# ML estimates for possibly hypothetical materials (not first-principles results)

Task: estimate the ML-r²SCAN+U result for HgMnTeO6 (P321).
Answer: enthalpy of formation -1.27 eV per atom